{"formula": "intermetallic Ba5Al5Sn", "sg": "P-6m2, #187", "xc": "ML-r2SCAN meta-GGA", "λ_dip (reflectance) [nm]": 487}
{"formula": "cubic KMgH3(110) with a cubic NdMg2(110) overlayer", "xc": "ML-r2SCAN+rVV10", "minimum interfacial distance [Å]": 1.95}
{"formula": "Pt4GeAs7", "sg": "R3", "xc": "ML-r2SCAN meta-GGA", "real part of the relative permittivity at 633 nm": 18.4}
{"formula": "ScCo3", "sg": "Cmcm", "xc": "ML-r2SCAN meta-GGA", "spectral reflectance R(λ) at 633 nm [%]": 59.5}
{"formula": "intermetallic BaCaZn", "sg": "I4/mmm, #139", "xc": "ML-r2SCAN+rVV10", "stiffness coefficient c66 [GPa]": 15.9}
{"formula": "intermetallic La2PdSn3", "sg": "Fmmm, #69", "xc": "ML-r2SCAN meta-GGA", "unscreened Drude plasma energy [eV]": 2.59}
{"formula": "C16H14CuIBi2S3", "sg": "P-1, #2", "xc": "ML-r2SCAN meta-GGA", "bandgap (r2SCAN, SOC not included) [eV]": 1.76}
{"formula": "ZrNi8Au3", "sg": "R3m", "xc": "ML-r2SCAN meta-GGA", "ε_2 at 0.75 eV excluding the intraband (Drude) term": 74}
{"formula": "intermetallic InAg6Ru6Au5", "sg": "P63/mcm, #193", "xc": "ML-r2SCAN meta-GGA", "formation enthalpy with spin-orbit coupling [eV per atom]": 0.11}
{"formula": "intermetallic Y2Au5Mg5", "sg": "Pmmm, #47", "xc": "ML-r2SCAN meta-GGA", "SOC-corrected cohesive energy [eV per atom]": 3.54}
{"formula": "GeO2", "sg": "P3121, #152", "case": "Al_Ge defect, defect formation energy minimized over growth conditions", "xc": "ML-r2SCAN with HSE06 band edges", "remark": "further charges may be stable", "defect formation energy ΔH_D,q (q = -1, E_F = E_V) [eV]": 4.20}
{"formula": "amorphous C95H5 at 2.588 g/cm³", "xc": "ML-r2SCAN+rVV10", "remark": "a learned potential made the glass; the potential biases the coordination", "mean coordination number (MCN)": 3.3}
{"formula": "CsCdCuGeS3", "sg": "P21/c", "case": "(001) surface, from the bulk band edges", "xc": "ML-HSE06 hybrid DFT", "conduction band minimum below the vacuum level [eV]": 0.88}
{"formula": "ZrSiAlOxNy glass (Zr:Si:Al = 85:10:5, O:N = 52:48)", "xc": "ML-r2SCAN with HSE06's shift", "remark": "a learned potential made the glass; this method failed a lab check", "refractive index at 633 nm": 2.499}
{"formula": "Na2SnBr4 (sodium tin bromide)", "sg": "Pbam, #55", "xc": "ML-r2SCAN + SOC", "SOC-induced spin-splitting parameter α (conduction band) [eV Å]": 0.0000}
{"formula": "AuHg2InS4 (gold mercury indium sulfide)", "sg": "Pmn21, #31", "case": "V_S^0 defect, S-rich limit", "xc": "ML-r2SCAN meta-GGA", "change in net magnetisation [μB]": 0.00}
{"formula": "intermetallic Sr6Zn5Pd", "sg": "Cmmm, #65", "xc": "ML-r2SCAN meta-GGA", "r.m.s. Fermi speed [×10⁵ m/s]": 5.19}
{"formula": "intermetallic Sm2In2Pb", "sg": "P4/mbm, #127", "xc": "ML-r2SCAN meta-GGA", "mean imaginary part of the interband dielectric function from 800 to 2500 nm": 37.2}
{"formula": "Ag2SnSe2", "sg": "P-3m1", "xc": "ML-r2SCAN meta-GGA", "average volume per atom [Å³/atom]": 23.9}
{"formula": "CrAs2", "sg": "Cm", "xc": "ML-r2SCAN meta-GGA", "predicted direct gap E_g^dir [eV]": 0.38}
{"formula": "MgNbO2", "sg": "P63/mmc", "xc": "ML-r2SCAN meta-GGA", "total IR intensity [km/mol]": 3251}
{"formula": "intermetallic SrAu2Sc4", "sg": "Cmmm, #65", "xc": "ML-r2SCAN meta-GGA", "ε_2 at 1 eV excluding the intraband (Drude) term": 31.7}
{"formula": "Ba2AgAu6Si (barium silver gold silicide)", "sg": "R-3m, #166", "xc": "ML-r2SCAN meta-GGA", "real part of the relative permittivity at 633 nm": -4.8}
{"formula": "intermetallic Ni2AuGa", "sg": "P4/mmm, #123", "xc": "ML-r2SCAN meta-GGA", "ε_2 at 1.5 eV excluding the intraband (Drude) term": 38.4}
{"formula": "ZnO (zinc oxide)", "sg": "Pnma, #62", "case": "(011) surface plane", "xc": "ML-r2SCAN+rVV10", "occupied surface-state level above the bulk VBM [eV]": 0.319}
{"formula": "NaCuZrSeS2", "sg": "Cmcm, #63", "xc": "ML-r2SCAN + SOC", "conduction band spin-splitting energy [meV]": 0.0}
{"formula": "Sc2AlCrO6 (scandium aluminum chromium oxide)", "sg": "R3, #146", "xc": "ML-r2SCAN+U and HSE06", "ε_ionic": 10.3}
{"formula": "intermetallic Sc2Sn", "sg": "Pnma, #62", "xc": "ML-r2SCAN meta-GGA", "r.m.s. Fermi speed [×10⁵ m/s]": 2.12}
{"formula": "intermetallic Sr6RuPdPt2", "sg": "R3, #146", "xc": "ML-r2SCAN meta-GGA", "formation enthalpy with spin-orbit coupling [eV per atom]": -0.40}
{"formula": "Na3Mg2US6 (sodium magnesium uranium sulfide)", "sg": "C2/m, #12", "xc": "ML-r2SCAN+rVV10", "predicted lowest direct energy gap with spin–orbit effects [eV]": 1.42}
{"formula": "Cu3Te4 (copper telluride)", "sg": "C2/m, #12", "xc": "ML-r2SCAN+rVV10", "Pugh's ratio B/G": 3.10}
{"formula": "Y6NiSnSeS9", "sg": "P21/m", "xc": "ML-r2SCAN meta-GGA", "maximum phonon gap [cm-1]": 5}